Values estimated by a neural network (not calculations):

We ran ML-DFT-r2SCAN on Al2Sn8B6Te15S5 (P21/c) (temperature: 300) and found that its κL (avg., isotopically pure, 300 K, r2SCAN-BTE) is 0.55 W/(m·K).
We ran ML-r2SCAN+U on P2Cr4O9 (Pbam) (at 300 kelvin) and found that its phonon thermal conductivity of the isotopically pure crystal is 8.0 W/(m·K).